Learned estimates of DFT results for materials that may not exist

When R-3c IrF3(0001) on P42/mnm GeO2(100) is calculated with ML-r2SCAN+rVV10 with HSE06 band edges, the hole barrier from IrF₃ into GeO₂ is 2.4 eV. We ran ML-r2SCAN meta-GGA on Mg6N3IBr2 (P-3m1) and found that its hole eff. mass is 1.8 mₑ. When amorphous TeO₂-doped TiO₂ (20 mol% TeO₂) is calculated with ML-r2SCAN+rVV10 (remark: a learned potential made the glass), the Young modulus is 95 GPa. When C2/c YNbO4(22-1) on P31c Si3N4(10-10) is calculated with ML-r2SCAN+rVV10 with HSE06 band edges, the hole barrier from YNbO₄ into Si₃N₄ is -2.2 eV.